Surrogate-model predictions

When a nearest-neighbor V_N–Be_i pair in AlN (aluminum nitride) is calculated with estimated HSE06, the binding energy (positive if they attract) (v_N(+1) + Be_i(0) → v_N–Be_i(+1)) is 2.04 eV.
When a nearest-neighbor Ag_Ga–F_i pair in GaN (gallium nitride) is calculated with ML-predicted HSE06, the binding energy (positive if they attract) (Ag_Ga(0) + F_i(0) → Ag_Ga–F_i(0)) is 1.07 eV.
When a nearest-neighbor As_Al–V_O pair in corundum (alumina) is calculated with ML-HSE06, the binding energy (positive if they attract) (As_Al(+2) + v_O(+2) → As_Al–v_O(+4)) is -1.57 eV.
We ran surrogate HSE06 on a nearest-neighbor Na_Ge–Cu_i pair in quartz-type germanium dioxide and found that its binding energy (positive if they attract) (between neutral defects) is 6.17 eV.
When a nearest-neighbor Al_C–B_Si pair in 4H-silicon carbide (P63mc, no. 186) is calculated with estimated HSE06, the binding energy (positive if they attract) (Al_C(0) + B_Si(-1) → Al_C–B_Si(-1)) is 1.33 eV.
We ran ML-estimated HSE06 on In on Hf's site next to Zr on Hf's site in HfO2 (Pca21) and found that its binding energy (positive if they attract) (In_Hf(+1) + Zr_Hf(0) → In_Hf–Zr_Hf(+1)) is 0 eV.
When a nearest-neighbor Nb_Zr–Li_i pair in m-zirconia is calculated with ML-estimated HSE06, the binding energy (positive if they attract) (between neutral defects) is 1.11 eV.
When a nearest-neighbor Ag_Si–In_Si pair in Si (silicon) is calculated with ML-estimated HSE06, the binding energy (positive if they attract) (between neutral defects) is 1.4 eV.
We ran ML-estimated HSE06 on P on O's site next to interstitial O in bixbyite In2O3 (Ia-3) and found that its binding energy (positive if they attract) (P_O(+3) + O_i(0) → P_O–O_i(+3)) is 2.91 eV.
We ran ML-estimated HSE06 on a nearest-neighbor Au_Ge–Li_i pair in Ge (germanium) and found that its binding energy (positive if they attract) (Au_Ge(-1) + Li_i(+1) → Au_Ge–Li_i(0)) is 0.56 eV.
We ran ML-estimated HSE06 on a nearest-neighbor La_Hf–Li_i pair in monoclinic ordered Hf0.5Zr0.5O2 (Pc, no. 7) (ordered alloy structure) and found that its binding energy (positive if they attract) (La_Hf(-1) + Li_i(-1) + e⁻ → La_Hf–Li_i(-3)) is 0.33 eV.
When Fe on Si's site next to Zr on Si's site in α-quartz SiO2 (P3221) is calculated with ML-HSE06, the binding energy (positive if they attract) (Fe_Si(0) + Zr_Si(0) → Fe_Si–Zr_Si(0)) is 0.3 eV.
We ran estimated HSE06 on a nearest-neighbor N_B–V_N pair in h-boron nitride and found that its binding energy (positive if they attract) (Fermi level at mid-gap) is 2.39 eV.